Crystal & Symmetry & System & Functional & Remark & Result \\
\hline
amorphous Mg17Te83 & - & - & ML-r²SCAN+rVV10 & a learned potential made the glass & Young modulus 22.8 GPa \\
ScPdZn2 & Cmcm & (001) face & ML-DFT (r2SCAN) & - & adsorption energy E_ads of H at the r2SCAN level -0.55 eV \\
Zr4CuIr4PdRu4 & P21 & (100) surface & ML-DFT (r2SCAN) & - & workfunction 4.39 eV \\
Y2Ga3Ni4Pt3 & R3 & - & ML-DFT (r2SCAN) & - & estimated Eg 0.00 eV \\
GeIrSe & P21 & oxygen incorporated on the selenium sublattice & ML-r²SCAN with HSE06 band edges & further charges may be stable & (0/−) level relative to the valence band maximum 1.13 eV \\
Ca2Pt3Ga4Mg & P-4m2 & - & ML-DFT (r2SCAN) & - & plasma frequency ωp 5.00 eV \\
Y3In5S12 & P1 & (1-10) face & ML-DFT (r2SCAN) & - & γ_surf 0.50 J/m2 \\
Fr4OI2 & I4/mmm & - & ML-DFT (r2SCAN) & - & elastic shear modulus 4.53 GPa \\